Estimated by a model fitted to DFT

ML-predicted HSE06 gives a nearest-neighbor pair of the zinc vacancy and silicon in place of one zinc atom in InGaZnO4 (space group P2/m) (an ordered alloy) (remark: shallow levels aren't counted) a transition level below conduction band (+1/0) of 2.33 eV.

ML-HSE predicts that F on O's site next to interstitial vanadium (V, which isn't a vacancy) in monoclinic HfO2 (space group P21/c) (remark: shallow levels aren't counted) has a transition level above valence band (+3/+2) of 3.01 eV.

ML-r2SCAN gives interstitial Mo atoms [0] in wurtzite ZnO a migration barrier of 1.06 eV.

ML-predicted r2SCAN gives Be_int in charge state +2 in rhombohedral LiTaO3 a rate-limiting migration barrier of 1.05 eV.

ML-r2SCAN gives Zn_Ir + V_Ir complex in Ir (space group Fm-3m) (fcc) an activation energy for migration of 2.37 eV.

ML-predicted r2SCAN gives vacancy-assisted K on Ta sites (with V_Ta) in TaC (rock-salt) a migration barrier of 4.5 eV.

ML-estimated HSE06 gives Al on C's site next to B on C's site in beta-SiC (remark: shallow levels aren't counted) a transition level below conduction band (0/-1) of 0.72 eV.

ML-estimated HSE06 gives I in interstitial configuration with charge +1 in BAs (space group F-43m) (zinc-blende) a migration energy of 1.98 eV.

ML-estimated HSE06 predicts that indium substituting for germanium paired with an iron atom at an interstitial site in zinc-blende SiGe (an ordered alloy) has a complex binding energy, In_Ge(-1) + Fe_i(+1) + h⁺ → In_Ge–Fe_i(+1) of 0.54 eV.

surrogate HSE06 predicts that the first-neighbour pair formed by Li at an interstitial site and one C atom in place of a host Si atom in beta-Si3N4 (space group P63/m) has a neutral binding energy of 2.87 eV.

ML-predicted HSE06 gives a Br atom occupying an O site paired with a Mg atom occupying a Ti site in anatase TiO2 (space group I41/amd) (remark: shallow levels aren't counted) a E(+3/+1) − E_VBM of 1.01 eV.

ML-estimated HSE06 predicts that As on N's site next to Li on Al's site in wurtzite AlN (space group P63mc) has a binding energy at E_F = the conduction band's bottom of 0.43 eV.